Estimated by a model fitted to DFT

Crystal, Functional, Remark, Ideal work of separation [J/m^2]
Co(0001) coating on LaAlO3(10−10), ML-r²SCAN+rVV10, this method failed a lab check: a work of adhesion's change between two substrates, 1.2